These calculated values have been blurred a little, so none is exact.

At the approximate HSE06 level, the E_b (neutral defects, isolated defects minus complex) for the Ga vacancy next to Ga-site Sn (V_Ga–Sn_Ga) in β-gallium oxide (C2/m, No. 12) (remark: Sn_Ga–v_Ga can rearrange into a lower defect; v_Ga can rearrange into a lower defect) is about 3.75 eV.
The approximate HSE06 result for the E_b (neutral defects, isolated defects minus complex) of P on Si's site next to a vacancy of Si in 4H-SiC (P63mc) (remark: P_Si–v_Si can rearrange into a lower defect; v_Si can rearrange into a lower defect) is 1.90 eV.
For the O vacancy next to Zn-site Li (V_O–Li_Zn) in IGZO (InGaZnO4) (P2/m, No. 10, alloy in an ordered configuration), the approximate HSE06 E_b (neutral defects, isolated defects minus complex) is 2.35 eV.
Result for Mg on Ga's site next to interstitial Ga in wurtzite GaN (P63mc) (remark: Mg_Ga–Ga_i(+2) has rearranged away from the named sites), approximate HSE06 level, E_b (neutral defects, isolated defects minus complex): about 5.2 eV.
Q: What is the approximate HSE06 E_b (neutral defects, isolated defects minus complex) for an interstitial H atom next to the Ga vacancy (H_i–V_Ga) in zinc-blende gallium arsenide (F-43m, No. 216) (remark: v_Ga–H_i can rearrange into a lower defect; v_Ga can rearrange into a lower defect)? A: 3.0 eV.
The table lists the approximate HSE06 E_b (neutral defects, isolated defects minus complex) for the Sn vacancy next to Sn-site Y (V_Sn–Y_Sn) in α-tin monoxide as about 1.42 eV.
For an interstitial H atom next to Y-site Ge (H_i–Ge_Y) in cubic yttrium oxide (Ia-3, No. 206), the E_b (neutral defects, isolated defects minus complex) at the approximate HSE06 level of theory is 3.20 eV.
The approximate HSE06 number for the E_b (neutral defects, isolated defects minus complex) of an interstitial H atom next to P-site O (H_i–O_P) in zinc-blende indium phosphide (F-43m, No. 216) (remark: O_P–H_i(0) has rearranged away from the named sites) is about 1.67 eV.
If you need the E_b (neutral defects, isolated defects minus complex) for Ga-site Zn next to Ga-site Zn (Zn_Ga–Zn_Ga) in β-gallium oxide (C2/m, No. 12), approximate HSE06 gives about 0.92 eV.
Result for the O self-interstitial next to an interstitial H atom (O_i–H_i) in cubic indium oxide, approximate HSE06 level, E_b (neutral defects, isolated defects minus complex): 0.82 eV.
